ML estimates for materials that may not exist (not simulated directly).

crystal; method; remark; work of separation [J/m²]
NbIr3 (110)/LaGa2 (0001) interface; ML-r²SCAN+rVV10; this method failed a lab check; 4.43
Y4C5 (010)/Rb2S3 (110) interface; ML-r²SCAN+rVV10; this method failed a lab check; 1.73
P-3m1 MgCl2(0001) on Cc Cu2SiS3(010); ML-r²SCAN+rVV10; this method failed a lab check; 0.16
WB (001)/CrN (100) interface; ML-r²SCAN+rVV10; this method failed a lab check; 3.81
Pd (111)/Si (111) interface; ML-r²SCAN+rVV10; this method failed a lab check; 4.14
trigonal GeO2 (10-10)/Gd3BiO3 (20-1) interface; ML-r²SCAN+rVV10; this method failed a lab check; 2.47
LiPd (10-11)/cubic ZnS (100) interface; ML-r²SCAN+rVV10; this method failed a lab check; 1.68
SnTe (110)/Bi2Te3 (0001) interface; ML-r²SCAN+rVV10; this method failed a lab check; 0.36
Hf2N2S (0001)/Sr3V2O8 (01-15) interface, coincidence cell 2; ML-r²SCAN+rVV10; this method failed a lab check; 1.46
LaN (100)/Mo3B2 (100) interface; ML-r²SCAN+rVV10; this method failed a lab check; 2.76
ZrSi2 (010)/CsHgF3 (100) interface; ML-r²SCAN+rVV10; this method failed a lab check; 3.71
SrHg (100)/Si (100) interface; ML-r²SCAN+rVV10; this method failed a lab check; 1.97
TiN (100)/InP (110) interface; ML-r²SCAN+rVV10; this method failed a lab check; 0.80
Pm-3m LaPd3(100) on P63mc ZnO(10-10); ML-r²SCAN+rVV10; this method failed a lab check; 2.20
FePt (001)/AlN (10-10) interface; ML-r²SCAN+rVV10; this method failed a lab check; 2.68
Bi12GeO20 (100)/AlSb (110) interface; ML-r²SCAN+rVV10; this method failed a lab check; 1.09
I4/mmm Sr2TiO4(001) on I4/mmm VNi3(112), fit 4; ML-r²SCAN+rVV10; this method failed a lab check; 1.68
Fm-3m PbSe(100) on P-3m1 ZrS2(0001); ML-r²SCAN+rVV10; this method failed a lab check; 0.37
cubic ZrO2 (110)/ZnF2 (100) interface; ML-r²SCAN+rVV10; this method failed a lab check; 1.38
BaPd (010)/K2PtS2 (001) interface; ML-r²SCAN+rVV10; this method failed a lab check; 0.49
GdVO4 (110)/InTaO4 (010) interface; ML-r²SCAN+rVV10; this method failed a lab check; 1.18
NaF (100)/Au2O3 (100) interface; ML-r²SCAN+rVV10; this method failed a lab check; 0.57
MnTe (0001)/CuNbO3 (021) interface; ML-r²SCAN+rVV10; this method failed a lab check; 0.62
Hf3Ge2 (100)/CuGaSe2 (101) interface; ML-r²SCAN+rVV10; this method failed a lab check; 2.38